ML estimates for materials that may not exist (not simulated directly).

Calculations on Ca2TaN3 in C2/c with ML-r2SCAN yield a predicted direct band gap deformation potential ∂Eg,dir/∂ln V of 1.1 eV.

Calculations on Bi7K3O9Se3 in No. 173 with ML-r2SCAN yield a predicted direct band gap deformation potential ∂Eg,dir/∂ln V of 0.7 eV.

With ML-r2SCAN+rVV10, we obtain for ScSbTe3 in No. 62 a predicted direct band gap deformation potential ∂Eg,dir/∂ln V of 0.6 eV.

Calculations on HfPtF6 in P-31c with ML-r2SCAN+U yield a predicted direct band gap deformation potential ∂Eg,dir/∂ln V of -0.3 eV.